Properties predicted by machine learning for known or invented materials:

At the ML-r2SCAN+rVV10 level, amorphous Ge15Ag6In61Te18 (remark: a learned potential made the glass) shows a Young's modulus of 40.1 GPa. At the ML-HSE level, ZrONH (space group R3m, rhombohedral) shows an estimated band gap of 4.41 eV. At the ML-PBEsol, from the Fermi surface level, CeMn2Si2 (space group I4/mmm) shows a mean plasma frequency of 1.69 eV. According to ML-r2SCAN+rVV10, NaTi6B10Sb2 (space group P-3m1, trigonal) has a formation energy of -0.91 eV per atom. At the ML-r²SCAN level, Ba3Mg2In9 (space group P21/c, monoclinic) shows a bulk modulus of 36.3 GPa. According to ML-r2SCAN+rVV10, CoSi(111)/CaPtF6(01-12) (remark: this method failed a lab check) has a work of separation of 1.62 J/m². At the ML-HSE level, the (301) weberite-type Dy3TaO7 surface (space group C2221, orthorhombic) (from the bulk band edges) (remark: 4f levels left out) shows an ionization energy of 7.22 eV. At the ML-r2SCAN with HSE06 band edges level, Ga on ZnO(000-1) (remark: this method failed a lab check) shows an electron barrier of -0.28 eV. At the ML-r²SCAN level, ScPdPtZn (space group I-4m2, tetragonal) shows a bulk modulus of 158 GPa. At the ML-HSE level, Na2Pb2P3 (space group I213, cubic) shows an estimated band gap of 0.59 eV. At the ML-HSE level, the (10-1) RuP3O11 surface (space group C2/c, monoclinic) (from the bulk band edges) shows an ionization energy of 9.89 eV. According to an ML model of a dielectric-dependent hybrid with spin–orbit coupling, the junction between β-Al0.75Ga1.25O3 and β-Al1.5In0.5O3, coherently strained to (010)-oriented β-Al0.25Ga1.75O3 (remark: this method failed a lab check) has an electron barrier from the first layer into the second of -0.01 eV. According to ML-r2SCAN with HSE06 band edges, samarium incorporated on the magnesium sublattice in magnesium orthogermanate (space group Imma, orthorhombic) (at the chemical potential limit most favorable to the defect) (remark: further charges may be stable) has a formation energy with Fermi level in mid gap of 0.92 eV. According to ML-r2SCAN with HSE06 band edges, an interstitial sulfur atom in ordered Mg0.25Zn0.75Se (space group I-42m, tetragonal) (at the chemical potential limit most favorable to the defect) (remark: further charges may be stable) has a formation energy with Fermi level in mid gap of 2.00 eV. According to ML-r2SCAN+rVV10, C10H6I2 (space group Cc, monoclinic) has a bulk modulus of 11.0 GPa. According to ML-r²SCAN, amorphous Si82La12Ti6 oxide (remark: a learned potential made the glass) has a static dielectric constant of 5.96. According to ML-r²SCAN, a neutral silicon vacancy in Mg4Si7GeSe20 (space group P-3, trigonal) (silicon chemical potential at its upper limit) has a formation energy of 2.60 eV. At the ML-HSE06 on a learned potential's paths level, interstitial zinc diffusion in Mg2Zn5Hg9Se16 (space group P-43m, cubic) (ion charge: 2, path: the easiest) shows a migration barrier of 0.70 eV. At the ML-r2SCAN+rVV10 level, CH6BeCl3P (space group Pc) shows a hole mass of 7.5 m_e. According to ML-HSE, N on O's site in Ag3BO3 (space group R-3c) (remark: further charges may be stable) has a transition level above valence band (0/-1) of 1.45 eV. At the ML-r²SCAN level, the (001) Nd2BN2 surface (space group C2/m, monoclinic) shows a work function of 2.63 eV. At the ML-HSE level, LiYCu2Sb2 (space group P-3m1, trigonal) shows an estimated band gap of 0.00 eV. According to ML-r²SCAN, a Sn/c-BN(001) Schottky junction has an interface energy of 4.62 J/m². According to ML-r²SCAN, TaAl7 (space group Im-3m, cubic) has a mean linear thermal expansion at 300 K of 12.1 ppm/K.